We used a machine-learned model to estimate what the named method would give for every value below; these are not calculations or measurements. Some random noise has been added.

With exchange and correlation described by surrogate DFT-HSE06, the complex binding energy for neutral defects (positive = bound) for a defect pair of a silver atom occupying a germanium lattice site and nitrogen in an interstitial position in zincblende Si0.5Ge0.5 (alloy with ordered site occupancy) is 1.5 eV.
The binding energy (neutral pair from neutral constituents, positive if bound) for the C-Ca pair (C_Si–Ca_Si) in zinc-blende SiGe (an ordered alloy), according to surrogate DFT-HSE06, is about 0.2 eV.
Property: binding energy E_b (neutral pair from neutral constituents, energy released on pairing); system: a vacancy on the Ge sublattice complexed with Br replacing Si in zinc blende Si0.5Ge0.5 (ordered alloy structure); surrogate DFT-HSE06 value: 2.51 eV.
The table lists the surrogate DFT-HSE06 interstitial binding energy (relative to the existing neutral cluster and a distant neutral interstitial, positive if bound) for a single Sc interstitial bound to a vacancy with three N on neighbouring lattice sites in Si as 3.4 eV.
